Surrogate-model predictions:

crystalline NbPt on a-HfO$_2$, with 2 interfacial O atoms per nm² | ML-r2SCAN (remark: a learned potential made the glass; this method failed a lab check) | effective work function of the metal on the dielectric 4.28 eV
Nb$_3$Au on a-SiO$_2$ | ML-r2SCAN (remark: a learned potential made the glass; this method failed a lab check) | effective work function of the metal on the dielectric 4.15 eV
crystalline SnN on a-ZrO$_2$ | ML-r2SCAN (remark: a learned potential made the glass; this method failed a lab check) | effective work function of the metal on the dielectric 4.11 eV
TaZr on a-ZrO$_2$, with 4.5 interfacial O atoms per nm² | ML-r2SCAN (remark: a learned potential made the glass; this method failed a lab check) | effective work function of the metal on the dielectric 3.67 eV
crystalline TaLaC2 on amorphous ZrO2 with 4.5 O/nm² between them | ML-r2SCAN (remark: a learned potential made the glass; this method failed a lab check) | effective work function of the metal on the dielectric 3.52 eV
crystalline Re$_3$Sr on a-ZrO$_2$, with 2 interfacial O atoms per nm² | ML-r2SCAN (remark: a learned potential made the glass; this method failed a lab check) | effective work function of the metal on the dielectric 3.52 eV
Hf$_3$Pt on a-HfSiO$_4$ | ML-r2SCAN (remark: a learned potential made the glass; this method failed a lab check) | effective work function of the metal on the dielectric 3.90 eV
crystalline NbC on a-ZrO$_2$, with 2 interfacial O atoms per nm² | ML-r2SCAN (remark: a learned potential made the glass; this method failed a lab check) | effective work function of the metal on the dielectric 4.74 eV
crystalline Mo$_3$Zn on a-ZrO$_2$ | ML-r2SCAN (remark: a learned potential made the glass; this method failed a lab check) | effective work function of the metal on the dielectric 3.96 eV
TaHf on a-HfSiO$_4$ | ML-r2SCAN (remark: a learned potential made the glass; this method failed a lab check) | effective work function of the metal on the dielectric 3.97 eV
Sr$_3$Bi on a-HfO$_2$ | ML-r2SCAN (remark: a learned potential made the glass; this method failed a lab check) | effective work function of the metal on the dielectric 3.20 eV
FeCr on amorphous HfO2 | ML-r2SCAN (remark: a learned potential made the glass; this method failed a lab check) | effective work function of the metal on the dielectric 4.02 eV
crystalline Ta$_3$ZrC$_4$ on a-HfO$_2$ | ML-r2SCAN (remark: a learned potential made the glass; this method failed a lab check) | effective work function of the metal on the dielectric 3.89 eV
CaTl on a-SiO$_2$ | ML-r2SCAN (remark: a learned potential made the glass; this method failed a lab check) | effective work function of the metal on the dielectric 3.11 eV
Sr3Ti on amorphous HfSiO4 with 2 O/nm² between them | ML-r2SCAN (remark: a learned potential made the glass; this method failed a lab check) | effective work function of the metal on the dielectric 3.67 eV
Fe3Y on amorphous HfSiO4 with 7 O/nm² between them | ML-r2SCAN (remark: a learned potential made the glass; this method failed a lab check) | effective work function of the metal on the dielectric 3.95 eV